Formula & Space group & Case & Theory & Remark & Result \\
\hline
Li3Ca2USe6 & C2/m & Ca migration by the interstitial mechanism, charge: 2, path: the easiest & ML-HSE06 on a learned potential's paths & - & migration barrier 0.72 eV \\
amorphous Al49Si26La25 oxynitride with 39% N & - & - & an ML model of a learned potential & - & mass density (ρ) 4.07 g/cm^3 \\
CO2 & P3_121, No. 152 & hydrogen interstitial defect (H_{i}) & ML-HSE & further charges may be stable & (0/+) donor level above the valence band 4.82 eV \\
C26H37ClO6SSi & P1, No. 1 & - & ML-r2SCAN+rVV10 & - & m_e* 13.1 m_e \\
VPt–ZnO(0001) interface & - & - & ML-r2SCAN with HSE06 band edges & this method failed a lab check & electron barrier height -0.67 eV \\
glassy Si-Zr-O (cation ratio Si:Zr = 84:16) & - & - & ML-r2SCAN+rVV10 & a learned potential made the glass & mass density (ρ) 2.62 g/cm^3 \\
glassy silicon scandium lanthanum oxide (Sc/(Si+Sc+La) = 0.27, La/(Si+Sc+La) = 0.05) & - & - & an ML model of a learned potential & - & mass density (ρ) 2.77 g/cm^3 \\
amorphous Sb21Ti21Se51S7 & - & - & ML-r²SCAN & a learned potential made the glass & ε(0) 26.5 \\
MgSnAs2 & P-4m2, No. 115 & at 300 K & ML-r2SCAN+rVV10 & - & k_L (no isotope scattering) 18.3 W m⁻¹ K⁻¹ \\
C15 LaIr2 & - & (211) face & ML-r2SCAN+rVV10 & - & work function Φ 3.60 eV \\
amorphous Ba46Si30Zr24 oxide & - & - & ML-r²SCAN & a learned potential made the glass & ε(0) 13.3 \\
V3Te4H11C18O8 & P-1, No. 2 & - & ML-r2SCAN+rVV10 & - & effective hole mass 4.2 m_e \\
ordered Ga4Mo4Se9.5S1.5 & P2_1/m, No. 11 & - & ML-r²SCAN & - & average linear thermal expansion coefficient at 300 K 8.2 ppm/K \\
Sr4Au2WRuO12 & P4/m & - & ML-r²SCAN & - & B_0 131 GPa \\
c-BN(100) with a Ba2CaWO6(001) overlayer & - & - & ML-r2SCAN+rVV10 with HSE06 band edges & - & hole barrier from Ba2CaWO6 into BN -2.10 eV \\
Au3Tl/ZrO2 & - & - & ML-r²SCAN & a learned potential made the glass; this method failed a lab check & effective gate work function φ_m,eff 4.37 eV \\